{"compound": "amorphous Ge27As30S43", "method": "an ML model of a learned potential", "mass density ρm [g/cc]": 3.49}
{"compound": "a-SiBaAlON (27.7 at.% Si, 5.3 at.% Ba, 4.9 at.% Al, 50.3 at.% O and 11.8 at.% N)", "method": "ML-r²SCAN+rVV10", "remark": "a learned potential made the glass", "formation energy E_f [eV per atom]": -2.68}